ML α-In2Se3 (octahedral In down)/TaSe2 interface
functional: ML-r2SCAN+rVV10
unrelaxed interfacial cleavage energy: 0.24 J m⁻²

ML arsenene/Ti (10-11) interface
functional: ML-r2SCAN+rVV10
unrelaxed interfacial cleavage energy: 5.30 J m⁻²

ML PtTe2/Ni (110) interface
functional: ML-r2SCAN+rVV10
unrelaxed interfacial cleavage energy: 2.00 J m⁻²

ML MoS2/RuO2 (110) interface
functional: ML-r2SCAN+rVV10
unrelaxed interfacial cleavage energy: 0.41 J m⁻²

ML GaSe/Os (0001) interface
functional: ML-r2SCAN+rVV10
unrelaxed interfacial cleavage energy: 0.99 J m⁻²

monolayer GaSe on PtTe
functional: ML-r2SCAN+rVV10
unrelaxed interfacial cleavage energy: 0.28 J m⁻²

ML ZrNCl/Ir (111) interface
functional: ML-r2SCAN+rVV10
unrelaxed interfacial cleavage energy: 0.38 J m⁻²

ML PbI2/NiAl (110) interface
functional: ML-r2SCAN+rVV10
unrelaxed interfacial cleavage energy: 0.23 J m⁻²

ML WSi2N4/Rh (110) interface
functional: ML-r2SCAN+rVV10
unrelaxed interfacial cleavage energy: 0.83 J m⁻²

ML MoS2/ZrSiS interface
functional: ML-r2SCAN+rVV10
unrelaxed interfacial cleavage energy: 0.30 J m⁻²

ML α-In2Se3 (tetrahedral In down)/ZrSiS interface
functional: ML-r2SCAN+rVV10
unrelaxed interfacial cleavage energy: 0.29 J m⁻²

ML MoS2/HfSiS interface
functional: ML-r2SCAN+rVV10
unrelaxed interfacial cleavage energy: 0.30 J m⁻²

ML SnS/Pt3Sn (111) interface
functional: ML-r2SCAN+rVV10
unrelaxed interfacial cleavage energy: 1.67 J m⁻²

ML BiOCl/Hf (0001) interface
functional: ML-r2SCAN+rVV10
unrelaxed interfacial cleavage energy: 3.92 J m⁻²

ML GaSe/TaC (100) interface
functional: ML-r2SCAN+rVV10
unrelaxed interfacial cleavage energy: 0.61 J m⁻²

ML GaS/VN (100) interface
functional: ML-r2SCAN+rVV10
unrelaxed interfacial cleavage energy: 0.49 J m⁻²